However they are worded, all statements below give machine-learned estimates of the named method's results, not calculations or measurements. Some random noise has been added.

Method: ML-predicted HSE06; property: pair stabilization energy (energy saved by combining two neutral defects into a neutral complex); structure: the Co_Si substitutional defect and substitutional Ta on the Ge site side by side in SiGe, ordered as zinc blende (the real alloy is random); value: about 2.4 eV.
In ML-predicted HSE06, the binding energy (cost of moving the two defects far apart, all species neutral) associated with the 1NN complex of an extra Co atom between lattice sites with one S atom in place of a host Si atom in silicon is about 1.0 eV.
Checked the ML-predicted HSE06 pair stabilization energy (energy saved by combining two neutral defects into a neutral complex) for Se occupying one Si site as a nearest neighbour of an interstitial Cr atom in SiGe, ordered as zinc blende (the real alloy is random) and got about 0.69 eV.
With ML-predicted HSE06, the interstitial trapping energy for the vacancy-dopant cluster Ga2V in silicon after capturing interstitial F (remark: all defects neutral) is 3.0 eV.
ML-predicted HSE06 predicts the pair binding energy (energy of the isolated neutral defects minus that of the neutral pair) for the first-neighbour pair formed by substitutional Li on the Ge site and one W atom in place of a host Si atom in SiGe (F-43m) to be 2.6 eV.
If ML-predicted HSE06 is used for Ge (Fd-3m) containing Fe occupying one Ge site and an interstitial Zn atom as nearest neighbours (remark: all defects neutral), the resulting pair binding energy is about 1.7 eV.
System: the nearest-neighbour configuration of one Mn atom in an interstitial position and a single Ag interstitial in silicon; functional: ML-predicted HSE06; pair binding energy (energy of the isolated neutral defects minus that of the neutral pair): about 0.6 eV.
Our ML-predicted HSE06 estimate of the pairwise binding energy for the Te-on-Si substitution directly beside a single N atom replacing Si in silicon (remark: all defects neutral) is 2.30 eV.
Based on ML-predicted HSE06, the defect-pair binding energy (all species neutral, positive for attraction) for SiGe, ordered as zinc blende (the real alloy is random) containing a single Pd interstitial and one Pt atom in place of a host Ge atom as nearest neighbours is estimated at 1.3 eV.
Density functional theory with ML-predicted HSE06 puts the neutral binding energy (referenced to the two isolated neutral defects, positive if pairing is favoured) for the 1NN complex of S at a site normally held by Si with Se substituting for Si in silicon at 2.1 eV.
The ML-predicted HSE06 number for the neutral binding energy (referenced to the two isolated neutral defects, positive if pairing is favoured) of an extra Nb atom between lattice sites immediately neighbouring an interstitial Au atom in SiGe, ordered as zinc blende (the real alloy is random) is about 0.7 eV.
As for the 1NN complex of one Co atom in place of a host Ge atom with Te substituting for Ge in germanium, the neutral complex binding energy with ML-predicted HSE06 comes out at 1.62 eV.
Density functional theory with ML-predicted HSE06 puts the binding energy (cost of moving the two defects far apart, all species neutral) for the first-neighbour pair formed by the Y_Si substitutional defect and a single Zr atom replacing Ge in SiGe (F-43m) at about 2.5 eV.
The ML-predicted HSE06 complex binding energy (sum of the two neutral formation energies minus that of the neutral pair) for a pair of adjacent defects in SiGe comprising one O atom in an interstitial position and one C atom in place of a host Ge atom is about 0.9 eV.
For In on a host lattice site as a nearest neighbour of the Zn_i defect in Ge (remark: all defects neutral), ML-predicted HSE06 gives the defect-pair binding energy as 1.0 eV.
At the ML-predicted HSE06 level, the binding energy (separated minus paired, all defects neutral) for the nearest-neighbour configuration of an extra Ti atom between lattice sites and substitutional Cd on the Si site in Si is 2.26 eV.
As for a single Co atom replacing Ge with Au at a site normally held by Ge as its nearest neighbour in Ge, the binding energy (drop in energy from two distant neutral defects to one neutral pair) with ML-predicted HSE06 comes out at 0.3 eV.
